# Machine-learning estimates for materials that may not exist (not first-principles results)

W$_{0.55}$Ge$_{0.19}$Si$_{0.26}$ glass by ML-r2SCAN with HSE06's shift (remark: a learned potential made the glass; this method failed a lab check) → predicted optical band gap (Tauc) 2.66 eV